Estimated by a model fitted to DFT

formula & symmetry & case & method & result \\
\hline
GeO2 & P42/mnm & interstitial Mo with charge +6, rutile & estimated HSE06 & migration barrier 1.73 eV \\
Y3Al5O12 & - & -1 state of interstitial Br atoms, garnet & ML-predicted r2SCAN & rate-limiting migration barrier 0.97 eV \\
zinc-blende GaAs & - & Mn(Ga) diffusing via V(Ga) with charge +1 & ML-estimated r2SCAN & migration enthalpy 2.24 eV \\
GaSb & F-43m & mobile interstitial P with charge -1, zinc-blende & ML-predicted r2SCAN & long-range migration barrier 0.79 eV \\
AlAs & - & Li_Al + V_Al complex in the -5 charge state, zinc-blende & ML-estimated HSE06 & migration barrier 1.71 eV \\
bulk 2H-WS2 & - & Lu atom at an interstitial site carrying total charge +3 & ML-predicted r2SCAN & kinetic barrier to long-range diffusion 1.44 eV \\
HfSiO4 & I41/amd & 0 state of interstitial Mn, zircon-type & ML-estimated HSE06 & migration energy 0.59 eV \\
zinc-blende InP & - & +2 state of Sr atom at an interstitial site & ML-estimated r2SCAN & migration enthalpy 1.42 eV \\
Al2O3 & C2/m & interstitially diffusing Ru [+4], θ-phase & estimated HSE06 & kinetic barrier to long-range diffusion 1.89 eV \\
ZnTe & - & Sn on the Zn site paired with a Zn vacancy carrying total charge 0, zinc-blende & surrogate r2SCAN & migration energy 1.5 eV \\
La2O3 & - & Se interstitial in charge state 0, hexagonal & surrogate HSE06 & diffusion barrier 0.87 eV \\
InGaAs2 & - & Ru(i), q = +3, ordered zinc-blende & ML-HSE06 & migration barrier 1.2 eV \\
BeO & P63mc & vacancy-mediated C_Be (V_Be partner) with charge 0, wurtzite & surrogate HSE06 & migration barrier 2.46 eV \\
YF3 & Pnma & interstitial bromine diffusion, orthorhombic, charge +3 & ML-estimated r2SCAN & long-range migration barrier 1.52 eV \\
MoS2 & P63/mmc & O interstitial, q = -2, bulk 2H & surrogate r2SCAN & migration barrier 1.49 eV \\
3C-SiC & - & vacancy-assisted Bi on C sites (with V_C) in the -1 charge state & ML-r2SCAN & diffusion barrier 5.36 eV \\